Estimates, from a fitted model

# ML-estimated polycrystalline bulk modulus [GPa]; ML-estimated room-temperature thermal conductivity [W/(m K)]; ML-estimated volume per atom V₀ [Å³/atom]
Cd3MoN4: 121 9 14.99
FGaO5PbSe: 75 1.7 13.39
Ca10ScSi7: 52 1.8 25.8
CrIO (Pmmn): 29.2 6.3 20.4
zirconium monogermanide (ZrGe): 130 16 18.64
Bi3Cs: 27.2 5.3 37.8
LaRu4Si12: 168 6.3 14.94
BaBiCuFeO5: 81 2.9 13.97
Ag0.86Cd0.14: 96 260 17.43
CdTi1.8Ge0.2O5 (C2/c): 162 2.6 11.76
Zn2NBr0.25I0.75 (Pna21): 69 2.8 19.70
MgSnP2: 63 7.8 24.7
AlGe2Yb2: 76 7.3 20.9
Au6Cr4S9Se6: 37.4 2.0 20.7
GdSb2: 59 8 27.4
BaBi2Cu2O8Sr2: 74 1.9 15.07
Ba3MoNb0.9Ta0.1O8.5: 70 1.1 15.26
selenium monoxide (SeO): 18.6 3.7 18.76
Tl2BiCl3F2: 26.8 0.41 24.2
BaGe3Te9Ti: 24.8 0.46 32.1
Fe2O5PrSr: 130 3.2 12.80
AuFS (P3m1): 29.3 1.8 18.64
Gd2CaAl2O7: 179 3.0 11.07
CaTi0.3Si1.7O5: 115 3.1 12.15